# Predictions of a model fitted to DFT

When the interface of In<sub>0.875</sub>Al<sub>0.125</sub>As<sub>0.5625</sub>P<sub>0.4375</sub> with In<sub>0.5625</sub>Al<sub>0.4375</sub>As on InP<sub>0.3125</sub>Sb<sub>0.6875</sub>(001) is calculated with ML-HSE06 + spin-orbit coupling (remark: this method failed a lab check), the barrier height for holes going from the first layer to the second layer is 0.0 eV.

When In0.125Al0.875As0.375P0.625/AlAs on GaAs(110) is calculated with ML-HSE06 + spin-orbit coupling (remark: this method failed a lab check), the barrier height for holes going from the first layer to the second layer is -0.2 eV.

When the interface of Ge with In<sub>0.5</sub>Al<sub>0.1875</sub>Ga<sub>0.3125</sub>P on Si(110) is calculated with ML-HSE06 + spin-orbit coupling (remark: this method failed a lab check), the barrier height for holes going from the first layer to the second layer is 1.1 eV.

When the interface of In<sub>0.1875</sub>Al<sub>0.25</sub>Ga<sub>0.5625</sub>As with InP on GaAs(110) is calculated with ML-HSE06 + spin-orbit coupling (remark: this method failed a lab check), the barrier height for holes going from the first layer to the second layer is 0.2 eV.

We ran ML-HSE06 + spin-orbit coupling on the interface of ZnS<sub>0.9375</sub>Se<sub>0.0625</sub> with Si<sub>0.84375</sub>Ge<sub>0.15625</sub> on Al<sub>0.4375</sub>Ga<sub>0.5625</sub>As(001) (remark: this method failed a lab check) and found that its barrier height for holes going from the first layer to the second layer is -1.3 eV.

When the interface of In<sub>0.1875</sub>Ga<sub>0.8125</sub>As<sub>0.1875</sub>Sb<sub>0.8125</sub> with InAs on GaAs(001) is calculated with ML-HSE06 + spin-orbit coupling (remark: this method failed a lab check), the barrier height for holes going from the first layer to the second layer is 0.7 eV.

When the interface of Zn<sub>0.5625</sub>Cd<sub>0.4375</sub>Se with InAs<sub>0.5</sub>P<sub>0.5</sub> on InP(001) is calculated with ML-HSE06 + spin-orbit coupling (remark: this method failed a lab check), the barrier height for holes going from the first layer to the second layer is -0.7 eV.

When the interface of Al<sub>0.125</sub>In<sub>0.875</sub>As<sub>0.875</sub>Sb<sub>0.125</sub> with AlAs on InP(001) is calculated with ML-HSE06 + spin-orbit coupling (remark: this method failed a lab check), the barrier height for holes going from the first layer to the second layer is 0.6 eV.

We ran ML-HSE06 + spin-orbit coupling on the interface of InAs<sub>0.5625</sub>P<sub>0.4375</sub> with Al<sub>0.8125</sub>Ga<sub>0.1875</sub>As<sub>0.375</sub>Sb<sub>0.625</sub> on MgSe(001) (remark: this method failed a lab check) and found that its barrier height for holes going from the first layer to the second layer is -0.3 eV.

We ran ML-HSE06 + spin-orbit coupling on In0.75Al0.25As0.3125P0.125Sb0.5625/Zn0.3125Mg0.6875Te on CdTe(110) (remark: this method failed a lab check) and found that its barrier height for holes going from the first layer to the second layer is 1.0 eV.

When the interface of In<sub>0.5</sub>Al<sub>0.5</sub>As<sub>0.3125</sub>P<sub>0.6875</sub> with Al<sub>0.875</sub>Ga<sub>0.125</sub>As<sub>0.875</sub>P<sub>0.125</sub> on GaAs(110) is calculated with ML-HSE06 + spin-orbit coupling (remark: this method failed a lab check), the barrier height for holes going from the first layer to the second layer is 0.0 eV.

We ran ML-HSE06 + spin-orbit coupling on Ge/GaAs0.625Sb0.375 on In0.5Al0.5As(001) (remark: this method failed a lab check) and found that its barrier height for holes going from the first layer to the second layer is 0.3 eV.

We ran ML-HSE06 + spin-orbit coupling on GaAs/AlSb on InP(110) (remark: this method failed a lab check) and found that its barrier height for holes going from the first layer to the second layer is -0.3 eV.

We ran ML-HSE06 + spin-orbit coupling on In0.9375Ga0.0625As/Zn0.1875Mg0.8125S on GaAs(001) (remark: this method failed a lab check) and found that its barrier height for holes going from the first layer to the second layer is 2.5 eV.

We ran ML-HSE06 + spin-orbit coupling on the interface of GaAs<sub>0.875</sub>P<sub>0.125</sub> with MgSe on InP(001) (remark: this method failed a lab check) and found that its barrier height for holes going from the first layer to the second layer is 1.9 eV.

We ran ML-HSE06 + spin-orbit coupling on the interface of Al<sub>0.5</sub>Ga<sub>0.5</sub>N with In<sub>0.25</sub>Al<sub>0.3125</sub>Ga<sub>0.4375</sub>N on Al<sub>0.1875</sub>Ga<sub>0.8125</sub>N(10−10) (remark: this method failed a lab check) and found that its barrier height for holes going from the first layer to the second layer is -0.4 eV.

When the interface of In<sub>0.875</sub>Al<sub>0.125</sub>As with MgSe<sub>0.875</sub>Te<sub>0.125</sub> on InP(001) is calculated with ML-HSE06 + spin-orbit coupling (remark: this method failed a lab check), the barrier height for holes going from the first layer to the second layer is 1.4 eV.

When the interface of In<sub>0.625</sub>Ga<sub>0.375</sub>As<sub>0.6875</sub>P<sub>0.3125</sub> with In<sub>0.9375</sub>Ga<sub>0.0625</sub>P on GaAs(001) is calculated with ML-HSE06 + spin-orbit coupling (remark: this method failed a lab check), the barrier height for holes going from the first layer to the second layer is 0.4 eV.

We ran ML-HSE06 + spin-orbit coupling on In0.3125Al0.3125Ga0.375P/In0.5Al0.375Ga0.125P on GaAs(001) (remark: this method failed a lab check) and found that its barrier height for holes going from the first layer to the second layer is 0.1 eV.

When the interface of In<sub>0.0625</sub>Al<sub>0.9375</sub>N with Mg<sub>0.25</sub>Cd<sub>0.0625</sub>Zn<sub>0.6875</sub>O on GaN(10−10) is calculated with ML-HSE06 + spin-orbit coupling (remark: this method failed a lab check), the barrier height for holes going from the first layer to the second layer is -0.4 eV.

When the interface of AlSb with In<sub>0.125</sub>Al<sub>0.5625</sub>Ga<sub>0.3125</sub>Sb on GaAs(001) is calculated with ML-HSE06 + spin-orbit coupling (remark: this method failed a lab check), the barrier height for holes going from the first layer to the second layer is -0.3 eV.

When the interface of Zn<sub>0.6875</sub>Cd<sub>0.3125</sub>Te with MgSe on CdTe(001) is calculated with ML-HSE06 + spin-orbit coupling (remark: this method failed a lab check), the barrier height for holes going from the first layer to the second layer is 1.4 eV.

We ran ML-HSE06 + spin-orbit coupling on the interface of GaSb with Al<sub>0.375</sub>Ga<sub>0.625</sub>Sb on In<sub>0.625</sub>Al<sub>0.375</sub>As(001) (remark: this method failed a lab check) and found that its barrier height for holes going from the first layer to the second layer is 0.2 eV.

We ran ML-HSE06 + spin-orbit coupling on In0.0625Ga0.9375As0.875P0.125/Al0.9375Ga0.0625As on GaAs(001) (remark: this method failed a lab check) and found that its barrier height for holes going from the first layer to the second layer is 0.5 eV.